Neural-network predictions for real and hypothetical materials (not first-principles results)

ML-r2SCAN meta-GGA gives InIr6Ga5 (No. 71) a D(EF) of 0.262 per eV per atom.

ML-r2SCAN meta-GGA gives BaCaSi4Ni2Pt (No. 146) a D(EF) of 0.295 per eV per atom.

ML-r2SCAN meta-GGA gives La2IrCu7 (P-4m2) a D(EF) of 0.431 per eV per atom.

ML-r2SCAN meta-GGA gives MoBi2FeO8 (No. 65) a D(EF) of 0.195 per eV per atom.